Values estimated by a neural network for real and hypothetical materials:

We ran ML-r²SCAN with HSE06 band edges on W_Nb in rhombohedral ordered LiTa0.25Nb0.75O3 (R3) (remark: further charges may be stable) and found that its transition level above valence band (+1/0) is 4.24 eV. We ran ML-r²SCAN on amorphous Si61B24Ti15 oxide (remark: a learned potential made the glass) and found that its static dielectric constant is 4.61. When CdP2(100) on BaNb2O6(021) is calculated with ML-r²SCAN+rVV10 (remark: this method failed a lab check), the work of separation is 0.54 J/m². We ran ML-r²SCAN on the orthorhombic PtZr2 (100) surface (Pnnm) and found that its adsorption energy of H by r2SCAN is -1.12 eV. When orthorhombic Au3PSe2 (Immm) is calculated with ML-r²SCAN, the shear modulus is 17.2 GPa. When orthorhombic Cu2In5Ru4Ta (Cmcm) is calculated with ML-r²SCAN, the plasma frequency is 2.81 eV. We ran ML-r²SCAN with HSE06's shift on amorphous Al67La20Hf10Nb3 oxynitride with 73% N (remark: a learned potential made the glass; this method failed a lab check) and found that its predicted Tauc gap is 3.52 eV. When a Mo2C/Ga2AsSb(110) Schottky junction is calculated with ML-r²SCAN, the interface energy is 1.51 J/m².